Throughout this document, values are a machine-learned model's estimates of what the named functional would produce, not calculations or measurements. Some random noise has been added.

For the Sc_i–Cr_i complex in rutile (TiO2), the ML-estimated DFT-HSE06 E_bind for neutral defects (energy cost of separating the pair) is 0.10 eV.
For the Si$_{O}$–S$_{i}$ center in monoclinic zirconia (No. 14), the complex binding energy (neutral defects, positive means attraction) at the ML-estimated DFT-HSE06 level of theory is 3.03 eV.
Turning to a defect pair of In-site La and O-site Br in indium gallium zinc oxide (InGaZnO₄) (P2/m, compositionally ordered alloy), the ML-estimated DFT-HSE06 binding energy (positive if they attract) (between neutral defects) amounts to 0.28 eV.
When the cobalt interstitial paired with the carbon interstitial in cubic CdTe is treated with ML-estimated DFT-HSE06, the pairing energy (positive if bound) for neutral pair from neutral constituents is about 4.0 eV.
If ML-estimated DFT-HSE06 is used for an Ag–F defect pair (Ag_i–F_i) in ferroelectric orthorhombic HfO2, the resulting binding energy (positive if they attract) (between neutral defects) is 4.4 eV.
For one nitrogen atom in place of a host Mo atom next to an adsorbed tungsten atom in MoTe2 monolayer, the binding energy (separated minus paired, all defects neutral) at the ML-estimated DFT-HSE06 level of theory is 3.2 eV.
System: W on Hf's site next to interstitial vanadium in monoclinic HfO2 (P21/c); functional: ML-estimated DFT-HSE06; pairing energy for neutral defects (energy released on pairing): about 4.2 eV.
Using ML-estimated DFT-HSE06, we find that the pair binding energy for neutral pair from neutral constituents (> 0 is attractive) for Va_Ge-Zr_Ge in quartz-type germania is about 2.66 eV.
For reference, the ML-estimated DFT-HSE06 E$_b$ (positive if bound) for neutral pair from neutral constituents for an Au–O defect pair ($\mathrm{Au_{Ga}}$–$\mathrm{O_{Sb}}$) in GaSb-I is about 1.0 eV.
For the E_bind (neutral pair from neutral constituents, energy released on pairing) of the hafnium-molybdenum pair (Hf_i–Mo_i) in hafnium silicate (I4_1/amd, no. 141), ML-estimated DFT-HSE06 yields 2.1 eV.
In ML-estimated DFT-HSE06, the pair binding energy (energy of the isolated neutral defects minus that of the neutral pair) associated with the Mn_W substitutional defect directly beside an added tungsten atom on top of the layer in WSe2 monolayer is about 2.0 eV.
Using ML-estimated DFT-HSE06, we find that the pair binding energy (isolated defects minus complex) for neutral defects for niobium in an interstitial position adjacent to sodium on the silicon site (Nb<sub>i</sub>–Na<sub>Si</sub>) in 4H-silicon carbide is 6.4 eV.
At the ML-estimated DFT-HSE06 level, the binding energy (neutral defects, energy released on pairing) for vanadium on Sn's site next to interstitial F in rutile SnO2 (P42/mnm) is 3.12 eV.
Turning to Cr on B's site next to interstitial F in BN (F-43m), the ML-estimated DFT-HSE06 binding energy (positive if they attract) (between neutral defects) amounts to 0.97 eV.
ML-estimated DFT-HSE06 predicts the binding energy (> 0 is attractive) for neutral pair from neutral constituents for interstitial O next to interstitial O in rutile TiO2 (P42/mnm) to be about 0.1 eV.
Entry for C on Sn's site next to interstitial O in alpha-SnO (P4/nmm): ML-estimated DFT-HSE06 binding energy (positive if they attract) (between neutral defects) = 1.72 eV.
In ML-estimated DFT-HSE06, the defect-pair binding energy (all species neutral, positive for attraction) associated with the first-neighbour pair formed by a single gold adatom and one aluminum atom in place of a host Mo atom in MoS2 monolayer is about 1.4 eV.
